Crystal  Space group  Case  Method  Remark  Result
CrBF6  P-43m  -  ML-r2SCAN+U shifted to the HSE06 gap  -  absorption threshold for vertical transitions at α = 1 μm⁻¹ 5.91 eV
Bi2Mg8Te5  C2  -  ML-r2SCAN+rVV10  -  energy separation between the two highest valence bands 0.037 eV
TiAl3(112) (I4/mmm)/Cu2ZnGeS4(110) (I-42m) interface  -  -  ML-r2SCAN+rVV10 with HSE06 band edges  this method failed a lab check  ΦBp 0.97 eV
barium strontium iridium oxide (Ba3Sr2Ir2O10)  Pm-3m, cubic  (100) facet  ML-DFT-r2SCAN  -  energy of occupied surface states above the valence band maximum 0.201 eV
Al12 Hf2 Sb3 Te22  F-43m, cubic  V_Al (q = 0)  ML-r2SCAN+rVV10  -  change in total cell magnetization due to one vacancy -0.718 μB
ZnFe3Ir12  C2  -  ML-DFT-r2SCAN  -  spin polarisation at the Fermi level -3 %
Ga(010) on WB(112) (α-MoB structure)  -  -  ML-r2SCAN+rVV10  this method failed a lab check  adhesion work (no more than twice the surface energy of the metal) 2.45 J m-2
titanium tin phosphide (Ti2SnP)  P21/m, monoclinic  -  ML-DFT-r2SCAN  -  compressional wave velocity 5.52 km s⁻¹
intermetallic TbZrGa7Rh6  P-3m1, trigonal  -  ML-DFT-r2SCAN  -  spectral reflectance R(λ) at 450 nm 48.6 %
γ-magnesium silver antimonide  -  (100) facet  ML-DFT-r2SCAN  -  azimuthally averaged tensile surface stress 0.27 N/m
intermetallic LaCuAuIn  F-43m, cubic  -  ML-DFT-r2SCAN  -  wavelength of the dip in R(λ) 440 nm
Ge1 Sb1 Se2 Y4  P2/m, monoclinic  -  ML-r2SCAN+rVV10  -  formation energy E_f calculated with spin–orbit coupling (SOC) -1.72 eV per atom
Pr2O2S  P-3m1  (01-11) surface  ML-DFT-r2SCAN  -  energy of occupied surface states above the valence band maximum 0.230 eV
La2 Sb1 Te3  Pm, monoclinic  -  ML-DFT-r2SCAN  -  energy of cohesion 4.41 eV per atom
Ge2 Se7 Y2  Fd-3m, cubic  -  ML-DFT-r2SCAN  -  IR intensity summed over all modes 3662 km/mol
YHP4O12  P-1  -  ML-r2SCAN shifted to the HSE06 gap  -  photovoltaic efficiency limit of a 0.5 μm film from direct optical transitions 0.0 %
Ba2Mn2ZnSn2Au6  P-3  -  ML-DFT-r2SCAN  -  product of resistivity and mean free path 25.3 ×10⁻¹⁶ Ω m²
intermetallic Hf3Zn2  C2/c, monoclinic  -  ML-DFT-r2SCAN  -  ε2 at 1 eV excluding the intraband (Drude) term 36.7
Co on AlGaN2(10-10)  -  -  ML-r2SCAN with HSE06 band edges  this method failed a lab check  ΦBp 2.15 eV
In0.625Ga0.375As/In0.1875Al0.8125As0.75Sb0.25 on InP(001)  -  -  ML-HSE06 + SOC  -  predicted band gap Eg of the first layer 0.525 eV
Ba4ZnTa2O9  P1  -  ML-r2SCAN+U  -  average sound velocity 2.84 km s⁻¹
In3 Li1 Mn1 Te12 V4  I-42m, tetragonal  -  ML-r2SCAN+rVV10  -  zero-point energy (ZPE) 25.0 meV atom⁻¹
intermetallic LaPt4In  F-43m, cubic  -  ML-DFT-r2SCAN  -  ε2 at 5 eV excluding the intraband (Drude) term 8.9
intermetallic W2Ni4InAl  Amm2, orthorhombic  -  ML-DFT-r2SCAN  -  average sound velocity 2.95 km s⁻¹
silver gallium chromium sulfide (AgGaCr4S8)  Pm, monoclinic  -  ML-DFT-r2SCAN  -  splitting between the top valence band and the next same-spin band 0.019 eV
intermetallic Hf6Zn5Ga  Cmmm, orthorhombic  -  ML-DFT-r2SCAN  -  elastic constant C33 153 GPa
La2Mg3Be3N6  R-3m  -  ML-DFT-r2SCAN  -  lattice contribution to the permittivity ε_latt 18.4
intermetallic Y2RhCu  Amm2, orthorhombic  -  ML-DFT-r2SCAN  -  smallest principal plasma frequency 3.25 eV
Ba1 O6 Rb2 Te2  I422, tetragonal  -  ML-r2SCAN shifted to the HSE06 gap  -  ordinary index no at 589 nm (E ⊥ c) 1.88
C9 Nb10 Si15 Ta20 Te6  R-3m, rhombohedral  -  ML-DFT-r2SCAN  -  spectral reflectance R(λ) at 450 nm 46.9 %
intermetallic HfTaPd2  P4/mmm, tetragonal  -  ML-DFT-r2SCAN  -  position of the lowest plasmon resonance 12.7 eV
Ni2PtZn  P4/mmm  -  ML-DFT-r2SCAN  -  spin polarisation at the Fermi level -47 %